ML estimates for real and hypothetical materials (not calculations):

* Sc$_{12}$Ga$_2$Sn$_4$Ge$_2$Os in P4/nmm, tetragonal: ML-r²SCAN interband imaginary permittivity ε″ at 0.75 eV 31.8
* NbWC in Fddd: ML-r²SCAN interband imaginary permittivity ε″ at 0.75 eV 41.5
* Y$_4$HfP$_5$ in I4/mmm, tetragonal: ML-r²SCAN interband imaginary permittivity ε″ at 0.75 eV 3.52
* VZrW$_4$ in F-43m, cubic: ML-r²SCAN interband imaginary permittivity ε″ at 0.75 eV 27.8
* NbBe2 in P63/mmc: ML-r²SCAN interband imaginary permittivity ε″ at 0.75 eV 61
* CoRhGaSn in Pmmm, orthorhombic: ML-r²SCAN interband imaginary permittivity ε″ at 0.75 eV 18.6
* Ca$_4$PtZn in C2/c, monoclinic: ML-r²SCAN interband imaginary permittivity ε″ at 0.75 eV 50.2
* Ba2MgPd3Se4 in P-4m2: ML-r²SCAN interband imaginary permittivity ε″ at 0.75 eV 10.6
* divanadium nitride in R-3m, rhombohedral: ML-r²SCAN interband imaginary permittivity ε″ at 0.75 eV 39.1
* Y$_6$Ti$_5$Cu in Cmmm, orthorhombic: ML-r²SCAN interband imaginary permittivity ε″ at 0.75 eV 39.1
* MgTiZn10Hg8 in C2/m: ML-r²SCAN interband imaginary permittivity ε″ at 0.75 eV 79
* Sc2NiGe in Pm: ML-r²SCAN+rVV10 interband imaginary permittivity ε″ at 0.75 eV 35.3